# Values estimated by a neural network for possibly hypothetical materials (not first-principles results)

InP/AlAs0.6875Sb0.3125 on a (110) InP substrate by ML-HSE06 + spin-orbit coupling (remark: this method failed a lab check) => valence band step from the second layer to the first layer -0.36 eV
TaRu2Te2 (2L) by ML-r2SCAN+rVV10 (remark: this method failed a lab check) => ideal work of separation 0.384 J m⁻²